All results below come from a machine-learned surrogate that estimates what the named method would give; none is a calculation or measurement. Some random noise has been added.

The ML-estimated HSE06 functional places the pair stabilization energy (energy saved by combining two neutral defects into a neutral complex) for a complex of an interstitial F atom and a substitutional Pd atom at nearest-neighbour separation in Ge (Fd-3m) at about 0.87 eV.
System: a monovacancy with one C and two In substituted in its first shell in Si; functional: ML-estimated HSE06; total neutral-cluster binding energy: 3.63 eV.
For a system consisting of a pair of adjacent defects in germanium comprising a substitutional Si atom and a substitutional S atom (remark: all defects neutral), the ML-estimated HSE06 binding energy is 0.47 eV.
Note on the Br_O substitutional defect as a nearest neighbour of one Pt atom in an interstitial position in Al2O3 (R-3c): neutral-state binding energy with ML-estimated HSE06 is about 0.6 eV.
For a complex of interstitial Al and a single Au interstitial at nearest-neighbour separation in germanium, we find the ML-estimated HSE06 pair binding energy (energy of the isolated neutral defects minus that of the neutral pair) to be 1.7 eV.
For a system consisting of the Cu(001)/TiSi-ended Ti5Si3(0001) (Mn5Si3 structure) boundary decorated with 5.2 atoms of S per square nanometre (remark: not checked against measurements), the ML-estimated r2SCAN work of separation (relaxed, with the impurity staying on whichever surface gives the lower energy) is about 1.22 J/m2.
The ML-estimated r2SCAN+rVV10 separation energy per unit area (after relaxation, impurity kept on the side that minimizes the energy) for the Au(111)/Pd-ended delafossite-type PdCoO2(0001) interface with 12.5 H atoms per square nanometre (remark: this method has passed no lab check, and failed one on pairs that react) is 1.8 J/m2.
With the ML-estimated HSE06 functional, the defect binding energy (pair and separate parts all uncharged, positive means bound) for a pair of adjacent defects in SrTiO3 (I4/mcm) comprising P on the O sublattice and an interstitial Nb atom works out to 3.74 eV.
Within the ML-estimated HSE06 approximation, the cumulative binding energy for a vacant site bordered by three Zn and one In in substitutional positions in silicon (remark: all defects neutral) takes the value 6.6 eV.
For Cu(001) in contact with ζ-Fe2N-type W2C(111) across an interface containing 0.62 ML of S (remark: this method has passed no lab check, and failed one on pairs that react), we find the ML-estimated r2SCAN+rVV10 relaxed interfacial work of separation to be 1.5 J/m².
Note that the ML-estimated r2SCAN work of separation for a film of Sb(0001) on TiSi2(001) (C54 structure) with 1.2e15 atoms/cm² of N at the interface (remark: not checked against measurements) is 0.1 J/m2.
The ML-estimated r2SCAN prediction for the solute segregation energy (energy with the dopant at its preferred interface site less that with it in the semiconductor) of Al substituting for Si at an interface site in the LaSn3/Si(001) stack (remark: an idealized interface) is -1.2 eV.
ML-estimated HSE06 binding energy (energy released when two neutral defects form a neutral pair) for the nearest-neighbour configuration of Sr on the Si sublattice and the B interstitial in HfSiO4 (I41/amd): 9.6 eV.
The ML-estimated HSE06 result for the stepwise interstitial binding energy of H at an interstitial site trapped by a single PV defect in Ge (remark: all defects neutral) is 2.31 eV.
For the Ti_i defect at the interface that SiGe(110) forms with Cr (remark: an idealized interface), the solute segregation energy (energy with the dopant at its preferred interface site less that with it in the semiconductor) expected from ML-estimated r2SCAN is about -2.42 eV.
The table lists the ML-estimated r2SCAN segregation energy (energy change on moving the dopant from inside the semiconductor to its most stable interface site) for one B atom in place of a host Si atom at the plane of contact between TaB2 and Si(001) (remark: an idealized interface) as -0.60 eV.
For a system consisting of an interstitial Ti atom sitting between the PtGe2 film and the Si(001) surface (remark: an idealized interface), the ML-estimated r2SCAN interface segregation energy (lowest-energy interface site minus semiconductor bulk site) is -1.8 eV.
The relaxed work of adhesion obtained with ML-estimated r2SCAN+rVV10 for the interface between Ag(001) and rock salt-type TiN(001) containing 1.2e15 Cl atoms per square centimetre (remark: this method has passed no lab check, and failed one on pairs that react) is about 1.5 J/m².
